Source of all values: a machine-learned model estimating the named method's output, not calculations or measurements. Some random noise has been added.

In the ML-HSE06 description of the v_Si–Ru_Ge complex in zinc-blende Si0.5Ge0.5 (F-43m, ordered alloy), the binding energy for neutral pair from neutral constituents (> 0 is attractive) is 2.0 eV.
Evaluating the interstitial trapping energy for the defect in germanium made by adding interstitial titanium to a vacancy with three Zn on neighbouring lattice sites (remark: all defects neutral) with ML-HSE06 gives 1.7 eV.
ML-HSE06 puts the vacancy-dopant cluster binding energy (amount by which the neutral cluster lies below all its isolated neutral parts) for a monovacancy with one Zn and three Sn substituted in its first shell in α-Ge at 3.42 eV.
Result for a cobalt substitutional on silicon neighboring copper in an interstitial position in zinc-blende Si0.5Ge0.5 (ordered alloy phase), ML-HSE06 level, binding energy of the complex for neutral defects (isolated defects minus complex): 2.18 eV.
The ML-HSE06 number for the trap binding energy (last interstitial only, all species neutral, positive if trapped) of the dopant-decorated vacancy Te2V in diamond-cubic Ge with interstitial oxygen attached is 2.1 eV.
Within ML-HSE06, the binding energy (positive if they attract) (between neutral defects) for a pair made of substitutional zinc and the molybdenum interstitial in α-germanium comes to about 1.7 eV.
For the complex formed when an extra fluorine atom between lattice sites joins the Al3V complex in diamond-cubic Ge (No. 227), the incremental binding energy (separate cluster and interstitial minus the combined complex, all neutral) expected from ML-HSE06 is 3.7 eV.
The total association energy (energy released when the vacancy and all dopants come together, all species neutral) for the vacancy-centred Bi3MgV cluster in Si, according to ML-HSE06, is 7.37 eV.
For a nearest-neighbor Ag_Ge–B_Ge pair in zinc-blende SiGe (F4̄3m, an ordered alloy), the binding energy of the complex for neutral pair from neutral constituents (energy cost of separating the pair) expected from ML-HSE06 is about 0.6 eV.
The short answer is that the ML-HSE06 binding energy (positive if they attract) (between neutral defects) for interstitial Cr next to interstitial Cu in diamond-cubic Ge (Fd-3m) is 0.23 eV.
As for F at an interstitial site next to a vanadium atom occupying a Ge lattice site in zinc-blende Si0.5Ge0.5 (F-43m, long-range-ordered alloy), the pair binding energy (> 0 is attractive) for neutral pair from neutral constituents with ML-HSE06 comes out at 2.25 eV.
System: the defect in germanium made by adding the Cl_i defect to the vacancy-centred In2V cluster; functional: ML-HSE06; interstitial binding energy (relative to the existing neutral cluster and a distant neutral interstitial, positive if bound): 2.9 eV.
Within the ML-HSE06 approximation, the binding energy (positive if they attract) (between neutral defects) for interstitial Al next to interstitial Ni in diamond-cubic Ge (Fd-3m) takes the value about 0.8 eV.
[ML-HSE06] The trap binding energy (last interstitial only, all species neutral, positive if trapped) for interstitial sulfur held at the vacancy-centred Sn4V cluster in diamond cubic Si (Fd-3m) is 3.0 eV.
The predicted complex binding energy (neutral defects, positive = bound) for a pair made of silicon-site selenium and germanium-site iron in zinc-blende Si<sub>0.5</sub>Ge<sub>0.5</sub> (F-43m, #216, chemically ordered alloy), using ML-HSE06, is 2.0 eV.
